These calculated values have been blurred a little, so none is exact

Y₃Al₅O₁₂ (space group Ia3̄d, No. 230), Sb hopping between interstitial positions, garnet, -1 charge state | approximate DFT-HSE06 (remark: In r2SCAN a form with the displaced host atom further from the guest, or the host further rearranged, lies up to 0.4 eV below the lowest compact form; The lowest form's or the saddle's largest moves, in the smaller cell and then in HSE06, add up to over 0.8 Å, so HSE06's value is less sure) | barrier to long-range migration in three dimensions: 0.56 eV
WSe₂ (space group P6₃/mmc, No. 194), As hopping between interstitial positions, bulk 2H, +1 charge state, unpaired electrons: 2 | approximate DFT-HSE06 (remark: r2SCAN's barrier changed by -0.17 eV from the smaller supercell to the larger, so it may not be converged in the cell's size) | migration barrier within the (0 0 1) plane: 0.58 eV
TiO2 (space group P42/mnm), C migration by the interstitial mechanism, rutile, charge +4 | approximate DFT-r2SCAN | E_mig along [0 0 1]: 1.02 eV
CaF₂ (space group Fm3̄m, No. 225), Ga hopping between interstitial positions, fluorite-type, +1 charge state | approximate DFT-HSE06 | barrier to long-range migration in three dimensions: 1.67 eV
GaAs, F hopping between interstitial positions, -1 charge state | approximate DFT-r2SCAN | barrier to long-range migration in three dimensions: 0.86 eV
Y₂O₃ (space group Ia3̄, No. 206), diffusion of Y-site Al via Y vacancies, bixbyite, -3 charge state | approximate DFT-HSE06 | barrier to long-range migration in three dimensions: 1.77 eV
GeO2 (space group P42/mnm), Ca migration by the interstitial mechanism, rutile, charge +2 | approximate DFT-r2SCAN | E_mig along [0 0 1]: 0.16 eV
BN (space group F-43m), Al migration by the interstitial mechanism, zinc-blende, charge +1 | approximate DFT-HSE06 (remark: At the highest saddle the closed shell isn't the lowest electronic state) | barrier to long-range migration in three dimensions: 4.04 eV